Estimates, from a fitted model

Columns: ML-estimated formation enthalpy [eV/atom]; ML-estimated Young's modulus [GPa]; ML-estimated volume modulus [GPa]; ML-estimated point of fusion [kelvin]; ML-estimated highest phonon frequency [cm⁻¹]
PdAl0.7Ni1.3: -0.51 187 172 1499 310
Rb$_{2}$ReBr$_{6}$: -1.23 18.1 14.8 874 238
BaBr$_{3}$: -1.98 27.1 23.5 858 175
ZrCo2Si: -0.67 233 186 1888 308
Zr$_{3}$O$_{3}$N$_{2}$: -2.94 252 189 2512 715
CoCl$_{2}$H$_{12}$O$_{6}$ (space group P321): -1.04 30.0 24.5 488 3382
ScO4: -1.89 101 76 1095 1103
Ga$_{2}$CoS$_{4}$: -0.85 63 43.4 1382 430
FeCr2: 0.06 262 206 1736 331
PbI4: -0.32 14.6 10.8 518 156
Al$_{2}$Pd$_{3}$F$_{18}$: -2.21 71 35.4 734 680
cesium selenide: -1.32 15.3 13.8 919 102
Y$_{10}$Si$_{8}$O$_{3}$ (space group P6/mmm): -1.57 167 106 2211 455
GeI: -0.20 23.5 17.9 570 225
SrHClO: -2.38 42.8 35.8 996 2533
Ba$_{2}$Na$_{3}$Tc$_{3}$S$_{2}$O$_{20}$: -1.95 49.8 38.8 990 1172
ErZn$_{3}$: -0.40 114 79 1236 205
Ca3SiRu3O11: -2.30 165 165 1719 816
Mo$_{0.332}$Ta$_{0.498}$Pr$_{0.035}$B$_{2}$ (space group P6/mmm): -0.55 510 284 3023 885
CaKAs$_{3}$H$_{3}$N$_{3}$O$_{6}$: -1.15 46.7 29.8 775 1905
bismuth selenochloride (space group Pnma): -0.66 31.8 30.0 799 230
BaAs$_{2}$O$_{6}$: -2.03 121 91 1450 797
rubidium tellurate: -1.64 37.8 32.9 1098 804
KYbO$_{2}$: -3.01 128 90 2078 506
Na3MoN3: -0.47 68 49.5 1033 930
GeS$_{9}$Ga$_{8}$Se: -0.89 64 49.7 1303 397
MgTeO4: -1.88 222 154 1621 813
BaCl$_{2}$O$_{6}$: -0.89 28.4 26.7 619 1010
B$_{4}$Rh (space group Pnnm): -0.19 365 241 1779 1003
Sc$_{0.48}$Ti$_{0.52}$Al$_{3}$: -0.45 183 93 1690 348
In$_{2}$Se$_{7}$Sn$_{4}$: -0.48 45.6 38.2 959 184
ZrCu$_{4.3}$Ag$_{0.7}$: -0.14 162 140 1319 312